Estimates, from a fitted model

Columns: ML-estimated band-gap energy [eV]; ML-estimated α_L [10⁻⁶/K]; ML-estimated ΔH_f [eV per atom]; ML-estimated Debye temperature θ_D [K]; ML-estimated highest zone-center phonon frequency [cm-1]
Rb1.54Cu0.25Ti7.75O16 2.9 9 -3.18 520 909
Dy2.85Ho0.15NiGaS7 1.8 11 -1.71 300 415
Tl0.59Cs0.41Se 1.4 25 -0.67 120 205
ZnSb2Si 1.2 6.6 -0.06 280 354
Zn0.79Hg0.21S 2.5 6.6 -0.84 280 348
Li2Mn0.4Mg0.6Br4 4.7 34 -1.70 210 288
Ba0.7Sr0.3IrO3 0.11 11 -1.88 330 652
Ag3Sr9As6Sb 1.1 16 -1.10 250 185
Ga1.65Zn0.35O3 4.8 6.7 -2.22 520 761
MgRb2Ge3Se8 2.1 20 -0.80 170 356
Na2SrV2O7 3.2 17 -2.60 370 932
Al0.9Au0.1I3 2.7 27 -0.76 100 395
BaFe2O0.45Se2.55 0.49 14 -1.17 210 423
Sb0.6P0.4 0.8 11 -0.03 240 290
AlCdInSe4 2.4 8 -0.83 210 355
monoclinic SrTeMo1.5W0.5O9 [No. 4] 3.2 12 -2.11 300 1005
RuCeS4 1.0 10 -1.30 320 410
Na4SrPb3S9 1.9 21 -0.91 210 347
Al0.4Ga0.6As 1.9 5.7 -0.51 350 374
Ba0.15Sr2.85InP3 1.3 13 -1.09 270 296
GeAl2O5 7.1 7.3 -2.93 720 985
Li2H3C3N3S4 4.0 29 -0.24 250 3146
La8Sb2S14.28Se0.72 2.1 14 -2.01 260 343
Cu2Sn0.7Si0.3S3 1.3 10 -0.47 300 498